# Learned estimates of DFT results for real and hypothetical materials

[ML-HSE06 + SOC] CdSe/Hg0.3125Cd0.1875Mg0.5Se heterostructure on a (001) CdSe0.5Te0.5 substrate (remark: this method failed a lab check): ΔE_v (CdSe relative to Hg0.3125Cd0.1875Mg0.5Se) = 0.08 eV
[ML-HSE06 + SOC] AlSb/In0.5625Al0.4375As0.75Sb0.25 heterostructure on a (110) GaSb substrate (remark: this method failed a lab check): ΔE_v (AlSb relative to In0.5625Al0.4375As0.75Sb0.25) = 0.18 eV
[ML-HSE06 + SOC] Hg0.5625Mg0.4375S0.625Se0.375/Zn0.4375Cd0.5625S0.6875Te0.3125 heterostructure on a (001) MgS0.5Se0.5 substrate (remark: this method failed a lab check): ΔE_v (Hg0.5625Mg0.4375S0.625Se0.375 relative to Zn0.4375Cd0.5625S0.6875Te0.3125) = -0.58 eV
[ML-HSE06 + SOC] Al0.625Ga0.375As0.375P0.625/In0.375Al0.0625Ga0.5625P heterostructure on a (110) GaP substrate (remark: this method failed a lab check): ΔE_v (Al0.625Ga0.375As0.375P0.625 relative to In0.375Al0.0625Ga0.5625P) = -0.22 eV
[ML-HSE06 + SOC] GaAs0.875P0.125/In0.1875Al0.125Ga0.6875P on InP(001) (remark: this method failed a lab check): ΔE_v (GaAs0.875P0.125 relative to In0.1875Al0.125Ga0.6875P) = 0.33 eV
[ML-HSE06 + SOC] CdTe/Hg0.5Mg0.5Se0.4375Te0.5625 heterostructure on a (110) ZnTe substrate (remark: this method failed a lab check): ΔE_v (CdTe relative to Hg0.5Mg0.5Se0.4375Te0.5625) = 0.45 eV
[ML-HSE06 + SOC] Ga0.25In0.75As/InP heterostructure on a (001) In0.5Al0.5As substrate (remark: this method failed a lab check): ΔE_v (In0.75Ga0.25As relative to InP) = 0.51 eV
[ML-HSE06 + SOC] GaAs0.3125Sb0.6875/In0.4375Al0.5625As0.4375Sb0.5625 on InP(001) (remark: this method failed a lab check): ΔE_v (GaAs0.3125Sb0.6875 relative to In0.4375Al0.5625As0.4375Sb0.5625) = 0.23 eV
[ML-HSE06 + SOC] Si0.875Ge0.125/Si0.625Ge0.375 on Si0.75Ge0.25(001) (remark: this method failed a lab check): ΔE_v (Si0.875Ge0.125 relative to Si0.625Ge0.375) = -0.20 eV
[ML-HSE06 + SOC] GaP/In0.0625Ga0.9375As0.5P0.5 heterostructure on a (001) GaSb substrate (remark: this method failed a lab check): ΔE_v (GaP relative to In0.0625Ga0.9375As0.5P0.5) = -0.07 eV
[ML-HSE06 + SOC] InP0.4375As0.5625/GaAs0.3125P0.1875Sb0.5 heterostructure on a (001) InP substrate (remark: this method failed a lab check): ΔE_v (InAs0.5625P0.4375 relative to GaAs0.3125P0.1875Sb0.5) = -0.43 eV
[ML-HSE06 + SOC] InP0.8125As0.1875/InAs0.25P0.5Sb0.25 heterostructure on a (001) In0.25Al0.75Sb substrate (remark: this method failed a lab check): ΔE_v (InAs0.1875P0.8125 relative to InAs0.25P0.5Sb0.25) = -0.20 eV